Neural-network predictions (not first-principles results).

C$_{19}$H$_{12}$Cl$_{2}$N$_{2}$O$_{4}$ (No. 2) | ML-r2SCAN+rVV10 and HSE06 | static k value: 4.15